compound & space group & system & functional & remark & result \\
\hline
monolayer PbI2 on Td-WTe2 & - & - & ML-r²SCAN+rVV10 & - & unrelaxed work of adhesion 0.2 J m-2 \\
YMg3Zn6AuCl24 & P-1 & neutral Cl vacancy, Cl-rich & ML-r²SCAN+rVV10 & - & formation enthalpy 1.2 eV \\
AgCdPSe4 & P21/m & - & ML-r²SCAN+rVV10 & - & effective hole mass 0.9 m₀ \\
Ca3Cd2HgMgSe7 & P-1 & lithium incorporated on the mercury sublattice & ML-HSE06 & further charges may be stable & (0/-) level relative to the valence band maximum 0.1 eV \\